Estimates, from a fitted model

For each compound: ML-estimated volume per atom V₀ [Å³]; ML-estimated thermal conductivity [W/(m K)]
Ir0.98Co0.02 is 14.1 130
CdNiN2 is 12.0 19
KLuSe2 is 28 3.0
CsAl3GeO7 [Pna21] is 14.6 2.4
Al3SmI is 24 17
VNi is 12.1 37
La3C2Cl3 is 24 7.3
LiGa(GeO3)2 [C2/c] is 11.0 5.9